Estimated by a model fitted to DFT

formula & space group & case & method & migration barrier [eV] \\
\hline
HfO2 & P21/c & migration of interstitial Ru, monoclinic, charge 0 & estimated r2SCAN & 2.6 \\